These calculated values have been blurred a little, so none is exact.

We report the approximate r²SCAN ΔE relative to the closest pair (lowest found, q = 0, d = 4.34 Å) for the zirconium–nitrogen complex (Zr_In–N_O) in bixbyite In2O3 (Ia-3) as about 0.1 eV.
Note on F on O's site next to F on O's site in HfSiO4 (I41/amd): ΔE relative to the closest pair (lowest found, q = +2, d = 4.9 Å) with approximate r²SCAN is about -0.1 eV.
Going by approximate r²SCAN, the ΔE relative to the closest pair (lowest found, q = +2, d = 6.11 Å) for the aluminum–aluminum complex (Al_Zn–Al_Zn) in ZnTe (F-43m) should be 0.2 eV.
Approximate r²SCAN predicts the ΔE relative to the closest pair (lowest found, q = -2, d = 4.94 Å) for the nitrogen–lanthanum complex (N_O–La_Zr) in monoclinic ZrO2 to be -0.30 eV.
Evaluating the ΔE relative to the closest pair (lowest found, q = +3, d = 4.36 Å) for the sulfur–nitrogen complex (S_C–N_C) in 4H-SiC with approximate r²SCAN gives -0.33 eV.
Based on approximate r²SCAN, the ΔE relative to the closest pair (lowest found, q = -1, d = 4.6 Å) for N on O's site next to Ti on Hf's site in monoclinic HfO2 (P21/c) is estimated at about 0.19 eV.
System: the gallium–carbon complex (Ga_Zr–C_O) in monoclinic ZrO2 (P21/c); functional: approximate r²SCAN; ΔE relative to the closest pair (lowest found, q = -3, d = 4.63 Å): 0.44 eV.
The approximate r²SCAN data give the ΔE relative to the closest pair (lowest found, q = -1, d = 4.03 Å) for a vacancy of In next to a vacancy of O in bixbyite In2O3 (Ia-3) as about 1.4 eV.
The approximate r²SCAN result for the ΔE relative to the closest pair (lowest found, q = -4, d = 4.22 Å) of the strontium–carbon complex (Sr_Hf–C_O) in ferroelectric orthorhombic HfO2 is about -0.9 eV.
Based on approximate r²SCAN, the ΔE relative to the closest pair (lowest found, q = -1, d = 4.4 Å) for the phosphorus–magnesium complex (P_C–Mg_Si) in 4H-SiC is estimated at 0.66 eV.
Estimated ΔE relative to the closest pair (lowest found, q = +3, d = 3.83 Å) for Si on In's site next to a vacancy of O in bixbyite In2O3 (Ia-3) (approximate r²SCAN): 1.5 eV.
Q: What is the approximate r²SCAN ΔE relative to the closest pair (lowest found, q = -1, d = 4.01 Å) for the chlorine–carbon complex (Cl_O–C_O) in beta-Ga2O3 (C2/m)? A: about 0.6 eV.
